Estimates, from a fitted model

Each compound, then its ML-estimated Debye characteristic temperature [K]
GaNiTb | 278
Ca2Te3In4O11Cl12 | 212
NbP2 (niobium diphosphide) | 601
LuMgGe (P-62m) | 315
SrCdGe (P6/mmm) | 242
Sb2PdPt | 199
Nb2GeP | 442
Fe0.102Co0.918Mn | 458
KLu(SO4)2 | 332
LaAsSe | 278
CrFe2Br2O11 | 310
Mg4Pd7Sb6 | 225
BaIn (R-3m) | 159
NbC2 (I4/mmm) | 822
LuNaGe | 269
Co3Sb2Se2 (C2/m) | 296